Within ML-r²SCAN with hybrid band edges, amorphous Mg0.9Ba0.1O1 on GaN (remark: a learned potential made the glass; this method failed a lab check) is found to have a CBO (barrier for electrons) of 1.1 eV.